Estimated by a model fitted to DFT

With surrogate r²SCAN+rVV10, we obtain for Rb2S(110)/MgSe2(110) an interface separation energy of 0.66 J/m^2.